Estimates, from a fitted model

# ML-estimated bulk modulus [GPa]; ML-estimated formation enthalpy [eV/atom]; ML-estimated elastic modulus [gigapascals]; ML-estimated Debye temperature θ_D [K]
Mg0.32Fe0.68O, 154, -1.98, 181, 570
La0.1Nd0.9, 31.9, -0.06, 41.4, 160
Ar0.95Rb0.05, 3.15, -1.03, 4.39, 94
YMn0.6Fe0.4O3, 168, -2.95, 186, 500
BaPd2Ga9 (P6/mmm), 77, -0.46, 88, 270
YbSnGd (I4/mmm, #139), 52, -0.78, 82, 210
Ni2I6O13, 40.7, -0.61, 62, 240
In2Te2Se, 26.8, -0.49, 32.7, 160
MnRu2Pb3O9, 102, -1.36, 102, 270
Al0.1Y1.9O3 (Ia-3, #206), 152, -3.92, 180, 500
MnGaCu2, 108, -0.12, 114, 300
Ni2TlO2, 70, -0.86, 72, 230
KFe2P2, 48.8, -0.56, 86, 340
Be3Al2Ge6O18, 154, -2.46, 172, 600
In2N3, 145, 0.18, 172, 400
Ge6.38Mo3Se0.62, 148, -0.20, 243, 450
SeNiGe3, 82, -0.24, 94, 280
Ce2Mn2O7, 166, -2.99, 178, 460
LaCrAs0.3Sb2.7, 82, -0.66, 88, 230
CeFe4S8, 72, -0.90, 108, 370
Ta3Ge0.5Mn0.5, 216, -0.19, 270, 310
Sn7Rh3 (Im-3m), 122, -0.41, 148, 290
GdSi3Os, 139, -0.64, 177, 360
MnRhLu, 119, -0.57, 118, 240
Ca2CdRuO6, 143, -2.07, 135, 420
Pd0.6Pt0.4, 235, -0.02, 163, 270
MnGe2, 93, -0.07, 151, 390
TiPt4 (Pnma), 253, -0.63, 268, 290
CrSi0.75Sn0.25Te3, 35.6, -0.31, 46.9, 210
Li0.7In1.3, 39.3, -0.24, 39.3, 200
Fe2B3H7P6O6, 24.6, -1.06, 44.9, 360
Zr2CTe, 143, -1.14, 200, 410